Learned estimates of DFT results for materials that may not exist:

Compound	Space group	Functional	Refractive index at 589 nm
SrBiVO5	C2/m	ML-r2SCAN shifted to the HSE06 gap	2.11
CsNaSiAt₂O₁₀	C2/m	ML-r2SCAN shifted to the HSE06 gap	2.04